compound & method & remark & W$_{sep}$ [J/m^2] \\
\hline
PbS(100)/Pb(100) & ML-r²SCAN+rVV10 & this method failed a lab check & 0.61 \\